According to ML-r2SCAN+rVV10, ML TiS3 contacted by Al (110) has a rigid work of separation of 2.09 J m-2.
According to ML-r2SCAN+rVV10, ML MoTe2 contacted by Au (110) has a rigid work of separation of 0.91 J m-2.
According to ML-r2SCAN+rVV10, ML GeS contacted by 1T-TaS2 has a rigid work of separation of 0.33 J m-2.
According to ML-r2SCAN+rVV10, ML WSe2 contacted by VSe2 has a rigid work of separation of 0.31 J m-2.
At the ML-r2SCAN+rVV10 level, ML MoSSe (S side down) contacted by Ni (100) shows a rigid work of separation of 1.79 J m-2.
At the ML-r2SCAN+rVV10 level, monolayer SnSe on Sb(01-12) shows a rigid work of separation of 0.46 J m-2.
According to ML-r2SCAN+rVV10, ML Bi2Te3 contacted by Hf (10-10) has a rigid work of separation of 3.95 J m-2.
At the ML-r2SCAN+rVV10 level, ML GeS contacted by Re (0001) shows a rigid work of separation of 2.74 J m-2.